Learned estimates of DFT results (not simulated directly)

At the ML-HSE06+SOC level, MgTe/InSb grown on CdTe(001) (remark: this method failed a lab check) shows a CBM of InSb relative to MgTe of -1.3 eV.
According to ML-r2SCAN+rVV10 with HSE06 band edges, Im-3m Nb(110) on P4/nmm NdSF(001) (remark: this method failed a lab check; 4f levels left out) has an electron injection barrier of -0.3 eV.
According to an ML model of the study of a defect (r2SCAN+rVV10, against HSE06's band edges), S_Cl in Cl3CsK2 (P-3m1, no. 164) (remark: further charges may be stable) has a defect formation energy at mid-gap under the most favorable growth conditions of 1.2 eV.
According to ML-r2SCAN+rVV10 with HSE06 band edges, interstitial Zn in Cs4ZnAs2 (R-3m) (in the growth that favours it most) (remark: further charges may be stable) has a formation energy for E_F in the middle of the band gap of 1.1 eV.